Formula, Space group, Case, Method, Surface energy [J m⁻²]
InSn39N40, "Cm, no. 8", (112) surface, ML-r2SCAN meta-GGA, 0.8